(114)-oriented CuRh4Ni3 surface in I4/mmm by ML-RPBE -> energy of hydrogen adsorption with the revised Perdew–Burke–Ernzerhof (RPBE) functional -0.46 eV
Hf5Ge3C in P63/mcm, (11-22) surface by ML-RPBE -> energy of oxygen adsorption with the revised Perdew–Burke–Ernzerhof (RPBE) functional -2.69 eV
(100)-oriented CaBeO2 surface in Pna2_1 by an ML model of the study of adsorption in HSE06+D4 (starting from r2SCAN's structures) -> ΔE_H* (HSE06+D4) 0.82 eV
(10-1)-oriented Cr6P5 surface in C2/m by an ML model of the study of adsorption in HSE06+D4 (starting from r2SCAN's structures) -> ΔE_H* (HSE06+D4) -0.30 eV